# Output of a DFT surrogate for materials that may not exist (not simulated directly)

ML-r2SCAN with HSE06 band edges run on Ba2GaNbO6 (Fm-3m), N substituting for O (N_O) (remark: further charges may be stable) finished: ε(+/0) − Ev = 1.46 eV
ML-r2SCAN meta-GGA run on Zr5Te4/ZnSe (110) finished: γ_int = -0.03 J/m2
ML-r2SCAN with HSE06 band edges run on TaB on GaP(001) (remark: this method failed a lab check) finished: Schottky barrier height for electrons = 1.12 eV
ML-r2SCAN+rVV10 run on Hf (0001) contact to 1L WS2 finished: unrelaxed work of separation W_sep = 2.57 J/m2